- melt-quenched amorphous Zr16Hf9Ti5Si3.3O66.7: ML-r²SCAN+rVV10 (remark: a learned potential made the glass) energy of formation from the elements -3.56 eV/atom
- amorphous Hf92Si8 oxynitride with 50% N: ML-r²SCAN+rVV10 (remark: a learned potential made the glass) energy of formation from the elements -2.64 eV/atom
- amorphous Ga57Sn19Zn14Mg10 oxide: ML-r²SCAN+rVV10 (remark: a learned potential made the glass) energy of formation from the elements -1.98 eV/atom
- melt-quenched amorphous Si:H (59 at.% Si and 41 at.% H, ρ = 1.797 g/cm³): ML-r²SCAN+rVV10 (remark: a learned potential made the glass) energy of formation from the elements 0.18 eV/atom
- amorphous Si82Al18 oxynitride with 22% N: ML-r²SCAN+rVV10 (remark: a learned potential made the glass) energy of formation from the elements -2.50 eV/atom
- amorphous Te48Ge30Ti13Al9 oxide: ML-r²SCAN+rVV10 (remark: a learned potential made the glass) energy of formation from the elements -1.71 eV/atom
- amorphous Zr59Hf30Mg11 oxynitride with 25% N: ML-r²SCAN+rVV10 (remark: a learned potential made the glass) energy of formation from the elements -3.09 eV/atom
- melt-quenched amorphous GeSiTe (atomic ratio Ge:Si:Te = 16:53:31): ML-r²SCAN+rVV10 (remark: a learned potential made the glass) energy of formation from the elements 0.13 eV/atom
- melt-quenched amorphous Al–Y–O–N (34 at.% Al, 8.5 at.% Y, 44.8 at.% O and 12.6 at.% N): ML-r²SCAN+rVV10 (remark: a learned potential made the glass) energy of formation from the elements -2.90 eV/atom
- melt-quenched amorphous TaMoH (atomic ratio Ta:Mo:H = 31:25:44, ρ = 2.361 g/cm³): ML-r²SCAN+rVV10 (remark: a learned potential made the glass) energy of formation from the elements 0.07 eV/atom
- amorphous As78Al22 oxide: ML-r²SCAN+rVV10 (remark: a learned potential made the glass) energy of formation from the elements -1.84 eV/atom
- melt-quenched amorphous Si–Zr–O–N (21.8 at.% Si, 14.5 at.% Zr, 45.9 at.% O and 17.8 at.% N): ML-r²SCAN+rVV10 (remark: a learned potential made the glass) energy of formation from the elements -2.62 eV/atom
- amorphous Mo78Ca15Y7 oxynitride with 11% N: ML-r²SCAN+rVV10 (remark: a learned potential made the glass) energy of formation from the elements -2.41 eV/atom
- amorphous Sn49Al46La5 oxide: ML-r²SCAN+rVV10 (remark: a learned potential made the glass) energy of formation from the elements -2.45 eV/atom
- melt-quenched amorphous Zn25Hf15Sn1.7O58.3: ML-r²SCAN+rVV10 (remark: a learned potential made the glass) energy of formation from the elements -2.51 eV/atom
- melt-quenched amorphous B22.8Sn7.6Ta5.8O63.8: ML-r²SCAN+rVV10 (remark: a learned potential made the glass) energy of formation from the elements -2.40 eV/atom
- melt-quenched amorphous Al–Y–O–N (40.1 at.% Al, 1.7 at.% Y, 49.5 at.% O and 8.7 at.% N): ML-r²SCAN+rVV10 (remark: a learned potential made the glass) energy of formation from the elements -2.94 eV/atom
- a-CoTiP (atomic ratio Co:Ti:P = 79:11:10): ML-r²SCAN (remark: a learned potential made the glass) energy of formation from the elements -0.11 eV/atom
- melt-quenched amorphous Si–B–O–N (25.9 at.% Si, 12.8 at.% B, 41.7 at.% O and 19.6 at.% N): ML-r²SCAN+rVV10 (remark: a learned potential made the glass) energy of formation from the elements -2.16 eV/atom
- melt-quenched amorphous Ta18.6Sc14O67.4: ML-r²SCAN+rVV10 (remark: a learned potential made the glass) energy of formation from the elements -3.35 eV/atom
- melt-quenched amorphous Si–Al–O–N (24.5 at.% Si, 14.4 at.% Al, 42.2 at.% O and 18.9 at.% N): ML-r²SCAN+rVV10 (remark: a learned potential made the glass) energy of formation from the elements -2.38 eV/atom
- melt-quenched amorphous La15.7Si12.9P6.3O65.1: ML-r²SCAN+rVV10 (remark: a learned potential made the glass) energy of formation from the elements -3.29 eV/atom
- melt-quenched amorphous P26.9Mg3O70.1: ML-r²SCAN+rVV10 (remark: a learned potential made the glass) energy of formation from the elements -2.32 eV/atom
- melt-quenched amorphous TiTe9: ML-r²SCAN+rVV10 (remark: a learned potential made the glass) energy of formation from the elements -0.02 eV/atom
- amorphous H28Si27N25C20 at 2.098 g/cm³: ML-r²SCAN+rVV10 (remark: a learned potential made the glass) energy of formation from the elements -0.40 eV/atom
- melt-quenched amorphous ZnInSbS (atomic ratio Zn:In:Sb:S = 25:19:16:40): ML-r²SCAN+rVV10 (remark: a learned potential made the glass) energy of formation from the elements -0.50 eV/atom
- melt-quenched amorphous GeSiSe (atomic ratio Ge:Si:Se = 47:39:14): ML-r²SCAN+rVV10 (remark: a learned potential made the glass) energy of formation from the elements 0.08 eV/atom
- amorphous Hf64Al20Ti16 oxide: ML-r²SCAN+rVV10 (remark: a learned potential made the glass) energy of formation from the elements -3.58 eV/atom
- melt-quenched amorphous Ga24.6Al13.7Zn2O59.6: ML-r²SCAN+rVV10 (remark: a learned potential made the glass) energy of formation from the elements -2.39 eV/atom
- a-CoPdB (atomic ratio Co:Pd:B = 70:19:11): ML-r²SCAN (remark: a learned potential made the glass) energy of formation from the elements 0.10 eV/atom
- melt-quenched amorphous Si–In–Ba–O–N (28.3 at.% Si, 4.8 at.% In, 4.1 at.% Ba, 52.8 at.% O and 10.1 at.% N): ML-r²SCAN+rVV10 (remark: a learned potential made the glass) energy of formation from the elements -2.55 eV/atom
- melt-quenched amorphous La37.2Al2.8O60: ML-r²SCAN+rVV10 (remark: a learned potential made the glass) energy of formation from the elements -3.64 eV/atom